Please note that all values here are machine-learned estimates of the indicated method's results, not actual calculations or measurements. Some random noise has been added.

The value we adopt for the ML-HSE06 neutral-pair binding energy (positive when the pair is more stable than its separate neutral parts) of a single H interstitial with Ta occupying one Ga site as its nearest neighbour in zinc-blende GaP is 1.4 eV.
The value we adopt for the ML-r2SCAN film-substrate work of separation (including relaxation, with the impurity remaining on the surface where it is more stable) of the In(101)/Ta-ended aluminium diboride-type TaB2(0001) interface with an amount of F equivalent to 1.25 ML (remark: not checked against measurements) is 0.2 J/m2.
If you need the binding energy for the nearest-neighbour pair of an extra Pd atom between lattice sites and the Ag_i defect in silicon (remark: all defects neutral), ML-HSE06 gives 0.7 eV.
When the nearest-neighbour configuration of Sb substituting for O and an extra Pd atom between lattice sites in LaAlO3 (R-3c) is treated with ML-HSE06, the binding energy (neutral pair relative to its separate neutral parts, positive if bound) is about 3.7 eV.
ML-r2SCAN puts the film-substrate work of separation (including relaxation, with the impurity remaining on the surface where it is more stable) for Au(111) on SnO2(101) (rutile structure) with N impurities at 1.8e14 cm⁻² where the two meet (remark: not checked against measurements) at 0.4 J/m2.
The short answer is that the ML-r2SCAN segregation energy for N on the Si sublattice at the junction of ScB2 (relaxed from COD 1510831) and Si(001) (remark: an idealized interface) is about -3.1 eV.
The ML-r2SCAN+rVV10 number for the relaxed separation work of an interface holding 5.0e14 atoms/cm² of H between Ir(111) and OsO2(110) (rutile structure) (remark: this method has passed no lab check, and failed one on pairs that react) is 1.60 J/m2.
With exchange and correlation described by ML-r2SCAN, the relaxed separation work for N-ended ε-TaN-type TaN(11-21) covered first with O at a coverage of 2/3 ML and then with Ni(001) (remark: not checked against measurements) is 0.8 J/m2.
For the segregation energy (best interface site versus semiconductor bulk, negative values favour pile-up) for Te at a site normally held by Si at the interface between amorphous Ho2Si2O7 and Si(001) (remark: an idealized interface; a learned potential made the glass), the ML-r2SCAN value is -1.5 eV.
For a dopant-vacancy complex of composition Ge3BiV in silicon, ML-HSE06 gives the total binding energy (energy released on assembling the neutral cluster from isolated neutral defects) as about 3.5 eV.
